Estimates for ideal, clean interfaces

AlSb(100)/SnO(001) stack by ML-estimated r2SCAN+rVV10 -> W_sep 0.38 J/m2
V₆Si₅(010)/RuB₂(001) stack by ML-estimated r2SCAN+rVV10 -> W_sep 3.86 J/m2
Sb(0001) on TaN(001) (rock salt structure) by ML-estimated r2SCAN+rVV10 (remark: this method has passed no lab check, and failed one on pairs that react) -> W_sep 1.23 J/m2
tetragonal YSi₂(101)/ScRh₃(100) stack by ML-estimated r2SCAN+rVV10 -> W_sep 5.12 J/m2
F-43m CdS(110) on R-3m KLaS2(10-14) by ML-estimated r2SCAN+rVV10 -> W_sep 0.67 J/m2
R-3m Bi2Se3(0001) on Fm-3m SnF3(111) by ML-estimated r2SCAN+rVV10 -> W_sep 0.16 J/m2
I-4 Ti3Ge(101) on P63/mmc Ti(10-11) by ML-estimated r2SCAN+rVV10 -> W_sep 3.91 J/m2
Pt₂B(0001)/TeO₂(110) stack by ML-estimated r2SCAN+rVV10 (remark: this method failed a lab check: work of separation) -> W_sep 1.04 J/m2
Hf(101̄0)/SiC(110) (F4̄3m) stack by ML-estimated r2SCAN+rVV10 (remark: this method failed a lab check: work of separation) -> W_sep 4.51 J/m2
Fm-3m Ag(100) on I41/amd Mg2NF(001) by ML-estimated r2SCAN+rVV10 (remark: this method failed a lab check: work of separation) -> W_sep 1.22 J/m2
Ta₂GaC(0001)/TaSb₂(001) stack by ML-estimated r2SCAN+rVV10 -> W_sep 4.31 J/m2
Ti₅Te₄(100)/AlInAs₂(100) [zincblende (110)] stack by ML-estimated r2SCAN+rVV10 (remark: this method failed a lab check: work of separation) -> W_sep 0.37 J/m2